Surrogate-model predictions

| crystal | theory | remark | ideal work of separation [J m⁻²] |
|---|---|---|---|
| orthorhombic YSi (001) grown on monoclinic TaAs2 (10-1) | ML-r2SCAN+rVV10 | - | 1.5 |
| Co (0001)/SiO2 (110) (rutile type) | ML-r2SCAN+rVV10 | this method failed a lab check: a work of adhesion's change between two substrates | 1.2 |
| Fm-3m HfN(100) on Pm-3m CuAu3(110) | ML-r2SCAN+rVV10 | - | 2.5 |
| orthorhombic Nb3B4 (001) grown on rhombohedral KLaTe2 (10-14) | ML-r2SCAN+rVV10 | this method failed a lab check: work of separation | 1.3 |
| inverse perovskite Ti3InN (100) grown on 3R-CuCrO2 (01-12) | ML-r2SCAN+rVV10 | this method failed a lab check: work of separation | 2.7 |
| cubic PbTe (100) grown on rhombohedral AgScO2 (0001) | ML-r2SCAN+rVV10 | - | 1.3 |
| P63/mmc Mg(0001) on I41/amd Sn(110) | ML-r2SCAN+rVV10 | - | 1.3 |
| I4/mcm Ta5Ge3(110) on Pm-3m YAg(110) | ML-r2SCAN+rVV10 | - | 3 |
| F-43m HoNiSb(110) on Pa-3 RuTe2(110) | ML-r2SCAN+rVV10 | - | 1.9 |
| P63/mmc YSF(10-10) on P-4m2 AlGaAs2(100) [zincblende (110)] | ML-r2SCAN+rVV10 | - | 0.9 |
| Cu3Au (111)/WSi-terminated W5Si3-structured W5Si3 (110) | ML-r2SCAN+rVV10 | this method has passed no lab check, and failed one on pairs that react | 3.7 |
| Pm-3m PdCu3(100) on Fd-3m YRh2(100) | ML-r2SCAN+rVV10 | - | 3.6 |
| hcp Er (10-10) grown on tetragonal Ba2SnO4 (001) | ML-r2SCAN+rVV10 | this method failed a lab check: work of separation | 1.4 |
| I4/mcm W5Si3(101) on I4/mmm NbPd3(112) | ML-r2SCAN+rVV10 | - | 4.2 |
| Tl (0001)/scheelite-structured CaWO4 (112) | ML-r2SCAN+rVV10 | this method failed a lab check: a work of adhesion's change between two substrates | 0.4 |
| trigonal Ti2O (10-10) grown on trigonal SrMg2Sb2 (10-11) | ML-r2SCAN+rVV10 | this method failed a lab check: work of separation | 1.7 |
| P63/mmc Ti3SiC2(0001) on Pm-3m SrMg(111) | ML-r2SCAN+rVV10 | - | 2.3 |
| cubic YbHg (110) grown on chalcopyrite CuInTe2 (110) | ML-r2SCAN+rVV10 | this method failed a lab check: work of separation | 1.5 |
| hexagonal PtSb (10-10) grown on cubic LiZn (111) | ML-r2SCAN+rVV10 | - | 1.6 |
| Ta (110)/ζ-Fe2N-structured Mo2C (110) | ML-r2SCAN+rVV10 | this method has passed no lab check, and failed one on pairs that react | 4.7 |
| Sc (0001)/rock salt-structured ScN (001) | ML-r2SCAN+rVV10 | this method failed its lab check | 2 |
| orthorhombic PtF4 (110) grown on scheelite-type SrZnF4 (101) | ML-r2SCAN+rVV10 | - | 1.2 |
| A15 W (110) grown on face-centered cubic Ag (110) | ML-r2SCAN+rVV10 | - | 3.2 |
| orthorhombic BiInO3 (100) grown on tetragonal InGaP2 (100) [zincblende (110)] | ML-r2SCAN+rVV10 | - | 1.4 |
| orthorhombic AgCuS (110) grown on cubic AlP (100) | ML-r2SCAN+rVV10 | - | 1.8 |
| rhombohedral LiCoO2 (0001) grown on orthorhombic SiSe2 (100) | ML-r2SCAN+rVV10 | - | 0.2 |
| Hf (0001)/Al2O3 (0001) (corundum type) | ML-r2SCAN+rVV10 | this method failed a lab check: a work of adhesion's change between two substrates | 1.9 |
| Fm-3m Ac(111) on Pnma SrZnO2(001) | ML-r2SCAN+rVV10 | this method failed a lab check: work of separation | 1.5 |
| CdI2-type PdTe2 (0001) grown on orthorhombic AuSn4 (110) | ML-r2SCAN+rVV10 | - | 0.6 |
| orthorhombic BiNbO4 (010) grown on monoclinic NiPS3 (001) | ML-r2SCAN+rVV10 | - | 0.3 |
| Rh (001)/TiAl-terminated antiperovskite-structured Ti3AlC (001) | ML-r2SCAN+rVV10 | this method has passed no lab check, and failed one on pairs that react | 5.1 |
| P63/mmc NbSe2(0001) on P63mc AlN(10-10) | ML-r2SCAN+rVV10 | this method failed a lab check: work of separation | 0.8 |